HgCd2S3 in Cc, interstitial H
functional: ML-HSE06
remark: further charges may be stable
ε(+1/0) − Ev: 1.52 eV